Q: What does ML-r²SCAN give for Au1 Mn1 Ti1 (space group P4/nmm)?
A: The plasma frequency is 3.32 eV.

Q: What does ML-r²SCAN+rVV10 give for As2 In4 O23 Sc8 (space group P321)?
A: The bulk modulus is 157 GPa.

Task: estimate the ML-r²SCAN+rVV10 result for Ba7 Ca1 Na12 Np4 Se24 (space group Cm).
Answer: formation energy -1.70 eV per atom

Task: estimate the ML model of a learned potential result for amorphous germanium-silicon-tellurium (10 at.% Ge, 40 at.% Si and 50 at.% Te).
Answer: density 4.27 g/cm³

Task: estimate the ML-r²SCAN result for RbInC3ClF9 (space group P213).
Answer: mean electron effective mass 3.9 electron masses

Task: estimate the ML-PBEsol result for a neutral Ga vacancy in Ti2GaN (space group P63/mmc) (Ga-rich).
Answer: formation energy 2.84 eV

Q: What does ML-r²SCAN with HSE06 band edges give for the point defect Ti_Al in Al2 Ba1 O14 P4 (space group P-1) (remark: further charges may be stable)?
A: The transition level above valence band (0/-1) is 6.45 eV.

Task: estimate the ML-r²SCAN+rVV10 result for the (01-12) surface of Ag2PdF6 (space group R-3) (from the bulk band edges).
Answer: ionization potential 7.97 eV

Q: What does ML-r²SCAN+rVV10 give for the Li1 S6 Sn2 Tl1 (2-1-12) surface (space group P-31c)?
A: The surface energy is 0.44 J/m².

Q: What does ML-r²SCAN+rVV10 give for As1 H6 O8 P1 (space group P2_1/c)?
A: The formation energy is -1.42 eV per atom.

Q: What does ML-r²SCAN+rVV10 with HSE06 band edges give for I4_1md NbAs(001) on P6_3/mmc WSe2(0001) (remark: this method failed a lab check)?
A: The electron barrier is 0.55 eV.

Task: estimate the ML-r²SCAN+rVV10 result for 1L-GeSe on a PdBi2 electrode.
Answer: unrelaxed work of separation 0.45 J/m²